A fitted model's guesses for materials that may not exist (not first-principles results).

- Zr4OC2S (space group P-6m2): ML-DFT-r2SCAN ωp,max 4.08 eV
- cobalt rhodium silicide CoRhSi2 (space group P4/mmm): ML-DFT-r2SCAN ωp,max 5.12 eV
- Ni5PtZn2 intermetallic (space group P-4m2): ML-DFT-r2SCAN ωp,max 5.09 eV
- Sr3Al4Ge2 (space group P-62m): ML-DFT-r2SCAN ωp,max 3.75 eV
- Ni9Ag2Pd2Pt9Au2 (space group P4/mmm): ML-DFT-r2SCAN ωp,max 5.51 eV
- zirconium nickel selenide ZrNi2Se (space group Pnma): ML-DFT-r2SCAN ωp,max 1.26 eV
- YZnP (space group Pnma): ML-DFT-r2SCAN ωp,max 1.94 eV
- MgZr9ZnRhO7 (space group I-42m): ML-r2SCAN+U ωp,max 2.71 eV
- Mg2La2Sn3 intermetallic (space group C2/m): ML-DFT-r2SCAN ωp,max 2.76 eV
- CaNiHfIr2 intermetallic (space group I-4m2): ML-DFT-r2SCAN ωp,max 3.49 eV
- Ca3Ni6Pd5 intermetallic (space group Immm): ML-DFT-r2SCAN ωp,max 3.67 eV
- CaLuZn3Ir2 intermetallic (space group C2/m): ML-DFT-r2SCAN ωp,max 4.40 eV
- AlGeSb (space group R-3m): ML-r2SCAN+rVV10 ωp,max 0.95 eV
- Pd3RhAg intermetallic (space group P-1): ML-DFT-r2SCAN ωp,max 4.45 eV
- Ca2Nd4Eu6Ga9Ag6Ir3 (space group P4mm): ML-DFT-r2SCAN ωp,max 2.26 eV
- BaSc2Ga3 intermetallic (space group P4/mmm): ML-DFT-r2SCAN ωp,max 4.24 eV
- HfTaTi2W8 intermetallic (space group Amm2): ML-DFT-r2SCAN ωp,max 5.20 eV
- La11Ag4Zn9 intermetallic (space group Cmmm): ML-DFT-r2SCAN ωp,max 3.15 eV
- La8RhFe3Cu4 intermetallic (space group R-3m): ML-DFT-r2SCAN ωp,max 2.26 eV
- Ba8Sr5Ca12Ga10 intermetallic (space group P4_2/mnm): ML-DFT-r2SCAN ωp,max 1.00 eV
- Sc2LaTi4Ga2 (space group C2/m): ML-DFT-r2SCAN ωp,max 1.99 eV
- Ba2SrSi3Pt3 (space group P-6m2): ML-DFT-r2SCAN ωp,max 5.21 eV
- Sr3Ca2Al (space group Immm): ML-DFT-r2SCAN ωp,max 2.81 eV
- ScNi6MoPt4W2 (space group P4/mmm): ML-DFT-r2SCAN ωp,max 4.23 eV